Output of a DFT surrogate (not calculations).

Ba$_{0.5}$Sr$_{0.5}$Sn$_{0.25}$Ti$_{0.75}$O$_{3}$/KNbO$_{3}$ interface grown on Sr$_{0.5}$Pb$_{0.5}$Zr$_{0.25}$Ti$_{0.75}$O$_{3}$(001) by an ML model of a dielectric-dependent hybrid + spin-orbit coupling (remark: this method failed a lab check) -> conduction band offset (KNbO$_{3}$ relative to Ba$_{0.5}$Sr$_{0.5}$Sn$_{0.25}$Ti$_{0.75}$O$_{3}$) -0.64 eV
β-(Al$_{0.25}$Ga$_{0.75}$)$_{2}$O$_{3}$/β-Al$_{0.75}$In$_{0.5}$Ga$_{0.75}$O$_{3}$ interface grown on β-AlScO$_{3}$(010) by an ML model of a dielectric-dependent hybrid + spin-orbit coupling (remark: this method failed a lab check) -> conduction band offset (β-Al$_{0.75}$In$_{0.5}$Ga$_{0.75}$O$_{3}$ relative to β-Al$_{0.5}$Ga$_{1.5}$O$_{3}$) -0.65 eV
β-AlIn$_{0.25}$Ga$_{0.75}$O$_{3}$/β-(In$_{0.125}$Ga$_{0.875}$)$_{2}$O$_{3}$ interface grown on β-AlGaO$_{3}$(001) by an ML model of a dielectric-dependent hybrid + spin-orbit coupling (remark: this method failed a lab check) -> conduction band offset (β-In$_{0.25}$Ga$_{1.75}$O$_{3}$ relative to β-AlIn$_{0.25}$Ga$_{0.75}$O$_{3}$) -0.75 eV
β-(Al$_{0.375}$Ga$_{0.625}$)$_{2}$O$_{3}$/β-Al$_{0.25}$In$_{0.5}$Ga$_{1.25}$O$_{3}$ interface grown on β-In$_{0.25}$Ga$_{1.75}$O$_{3}$(−201) by an ML model of a dielectric-dependent hybrid + spin-orbit coupling (remark: this method failed a lab check) -> conduction band offset (β-Al$_{0.25}$In$_{0.5}$Ga$_{1.25}$O$_{3}$ relative to β-Al$_{0.75}$Ga$_{1.25}$O$_{3}$) -0.50 eV
β-Al$_{0.5}$In$_{0.5}$GaO$_{3}$/β-(Al$_{0.625}$Ga$_{0.375}$)$_{2}$O$_{3}$ interface grown on β-AlGaO$_{3}$(−201) by an ML model of a dielectric-dependent hybrid + spin-orbit coupling (remark: this method failed a lab check) -> conduction band offset (β-Al$_{1.25}$Ga$_{0.75}$O$_{3}$ relative to β-Al$_{0.5}$In$_{0.5}$GaO$_{3}$) 1.11 eV
BaTiO3/SrHfO3 on Ca0.5Pb0.5Zr0.5Hf0.5O3(001) by an ML model of a dielectric-dependent hybrid + spin-orbit coupling (remark: this method failed a lab check) -> conduction band offset (SrHfO$_{3}$ relative to BaTiO$_{3}$) 2.42 eV
PbTiO$_{3}$/KTa$_{0.75}$Sb$_{0.25}$O$_{3}$ interface grown on YInO$_{3}$(001) by an ML model of a dielectric-dependent hybrid + spin-orbit coupling (remark: this method failed a lab check) -> conduction band offset (KTa$_{0.75}$Sb$_{0.25}$O$_{3}$ relative to PbTiO$_{3}$) 0.37 eV
β-Al1.5In0.5O3/β-Al1.5Ga0.5O3 on β-Al1.25Ga0.75O3(−201) by an ML model of a dielectric-dependent hybrid + spin-orbit coupling (remark: this method failed a lab check) -> conduction band offset (β-Al$_{1.5}$Ga$_{0.5}$O$_{3}$ relative to β-Al$_{1.5}$In$_{0.5}$O$_{3}$) 0.40 eV
SrHfO$_{3}$/Sr$_{0.5}$Ca$_{0.5}$Zr$_{0.75}$Ti$_{0.25}$O$_{3}$ interface grown on NdLuO$_{3}$(001) by an ML model of a dielectric-dependent hybrid + spin-orbit coupling (remark: this method failed a lab check) -> conduction band offset (Sr$_{0.5}$Ca$_{0.5}$Zr$_{0.75}$Ti$_{0.25}$O$_{3}$ relative to SrHfO$_{3}$) -1.49 eV
SrSn0.25Ti0.75O3/KTaO3 on PbTiO3(001) by an ML model of a dielectric-dependent hybrid + spin-orbit coupling (remark: this method failed a lab check) -> conduction band offset (KTaO$_{3}$ relative to SrSn$_{0.25}$Ti$_{0.75}$O$_{3}$) -0.16 eV
K0.5Ag0.5NbO3/YInO3 on SrTiO3(001) by an ML model of a dielectric-dependent hybrid + spin-orbit coupling (remark: this method failed a lab check) -> conduction band offset (YInO$_{3}$ relative to K$_{0.5}$Ag$_{0.5}$NbO$_{3}$) 2.05 eV
LaScO3/LaAlO3 on K0.5Ag0.5TaO3(001) by an ML model of a dielectric-dependent hybrid + spin-orbit coupling (remark: this method failed a lab check) -> conduction band offset (LaAlO$_{3}$ relative to LaScO$_{3}$) -0.84 eV
CaZr0.5Sn0.5O3/LaAl0.25Lu0.75O3 on LaYO3(001) by an ML model of a dielectric-dependent hybrid + spin-orbit coupling (remark: this method failed a lab check) -> conduction band offset (LaAl$_{0.25}$Lu$_{0.75}$O$_{3}$ relative to CaZr$_{0.5}$Sn$_{0.5}$O$_{3}$) 1.25 eV
SrHf$_{0.75}$Ti$_{0.25}$O$_{3}$/K$_{0.5}$Ag$_{0.5}$TaO$_{3}$ interface grown on BaSnO$_{3}$(001) by an ML model of a dielectric-dependent hybrid + spin-orbit coupling (remark: this method failed a lab check) -> conduction band offset (K$_{0.5}$Ag$_{0.5}$TaO$_{3}$ relative to SrHf$_{0.75}$Ti$_{0.25}$O$_{3}$) -0.87 eV
β-(In$_{0.25}$Ga$_{0.75}$)$_{2}$O$_{3}$/β-Al$_{0.25}$In$_{0.5}$Ga$_{1.25}$O$_{3}$ interface grown on β-AlGaO$_{3}$(−201) by an ML model of a dielectric-dependent hybrid + spin-orbit coupling (remark: this method failed a lab check) -> conduction band offset (β-Al$_{0.25}$In$_{0.5}$Ga$_{1.25}$O$_{3}$ relative to β-In$_{0.5}$Ga$_{1.5}$O$_{3}$) 0.13 eV
NaTa$_{0.25}$Sb$_{0.75}$O$_{3}$/CaHf$_{0.25}$Sn$_{0.75}$O$_{3}$ interface grown on SrTiO$_{3}$(001) by an ML model of a dielectric-dependent hybrid + spin-orbit coupling (remark: this method failed a lab check) -> conduction band offset (CaHf$_{0.25}$Sn$_{0.75}$O$_{3}$ relative to NaTa$_{0.25}$Sb$_{0.75}$O$_{3}$) 1.60 eV